Output of a DFT surrogate for materials that may not exist.

K₈OSe₃ (space group Ibam) by ML-r²SCAN → refractive index n 1.79
K4LiTa5O15 (space group Pm) by ML-r2SCANh, of the electrons alone, at long wavelengths → refractive index n 2.08
barium yttrium gold oxide Ba₂YAuO₆ (space group Fm3̄m) by ML-r2SCAN and HSE06 → refractive index n 2.21
yttrium silver bismuth selenide Y₄AgBiSe₈ (space group R3m) by ML-r2SCAN and r2SCAN+rVV10 → refractive index n 2.65
RbCa(NH₂)₃ (space group P2₁/c) by ML-HSE06 → refractive index n 1.621
CaHfSi₃O₉ (space group P6̄c2) by ML-HSE06 → refractive index n 1.643
Ba₂As₂O₇ (space group Cmc2₁) by ML-r²SCAN → refractive index n 1.77
Zn₅BeGa₂Al₁₀O₂₄ (space group C2) by ML-r2SCAN, of the electrons alone, at long wavelengths → refractive index n 1.81
Zr₆Ti₂Mn₅Zn₆O₂₇ (space group P6₃) by ML-HSE06 → refractive index n 2.07
CdZn2F6 (space group P42/mnm) by ML-r2SCANh, of the electrons alone, at long wavelengths → refractive index n 1.523
Ga₂BSb₃ (space group Pc) by ML-HSE06+D3, of the electrons alone, at long wavelengths → refractive index n 3.69
Ca₂P₂O₇ (space group P1̄) by ML-r²SCAN → refractive index n 1.661
PaSnSbO₆ (space group P3̄1c) by ML-r²SCAN → refractive index n 2.35
ordered Hg₀.₅Mg₀.₅S (space group I4̄2d) by ML-HSEsol, of the electrons alone, at long wavelengths → refractive index n 2.29
Ta₄ZnGa₂Cl₂O₁₃ (space group C2/m) by ML-HSE06 → refractive index n 1.98
Sc2CrSeO8 (space group Cmmm) by ML-r2SCAN and HSE06 → refractive index n 2.26
cobalt scandium zirconium oxide CoScZrO₅ (space group P2₁/c) by ML-HSE06 → refractive index n 2.18
calcium tin selenide CaSnSe₂ (space group Im3̄) by ML-r²SCAN → refractive index n 3.39
ordered K₀.₅Rb₀.₅SnCl₃ (space group R3) by ML-r2SCAN, of the electrons alone, at long wavelengths → refractive index n 1.81
silver oxide Ag₂O₂ (space group P6̄2m) by ML-r²SCAN → refractive index n 4.18
sodium neodymium cobalt oxide NaNd₂CoO₆ (space group Fdd2) by ML-HSE06 → refractive index n 2.26
ZnF2 (space group P42/nmc) by ML-r2SCAN and r2SCAN+rVV10 → refractive index n 1.560
calcium silver scandium telluride CaAgScTe₃ (space group P2₁/m) by ML-HSE06 → refractive index n 3.00
silver rhodium fluoride AgRhF₄ (space group C2/m) by ML-HSE06 → refractive index n 1.78